Task: estimate the ML-r²SCAN+rVV10 result for Y5Ge4Se14 [P-1].
Answer: formation energy per atom -1.28 eV atom⁻¹

Q: What does ML-DFT (r2SCAN) give for InSc(BO3)2 [R-3]?
A: The formation energy per atom is -2.79 eV atom⁻¹.

Task: estimate the ML-r²SCAN+rVV10 result for MnZn2Bi [P-3].
Answer: formation energy per atom 0.04 eV atom⁻¹

Task: estimate the ML-r²SCAN+rVV10 result for GeSnTe3 [P1].
Answer: formation energy per atom -0.10 eV atom⁻¹

Q: What does ML-r²SCAN+U give for PtLaNiRuO6 [Pc]?
A: The formation energy per atom is -1.73 eV atom⁻¹.

Task: estimate the ML-r²SCAN+rVV10 result for Rb3Ce2AcSe6 [C2/m].
Answer: formation energy per atom -2.04 eV atom⁻¹

Task: estimate the ML-r²SCAN+rVV10 result for Li2Ge7Sb [P4mm].
Answer: formation energy per atom -0.06 eV atom⁻¹

Q: What does ML-DFT (r2SCAN) give for Al8In3GaPt3Rh7 [P2]?
A: The formation energy per atom is -0.87 eV atom⁻¹.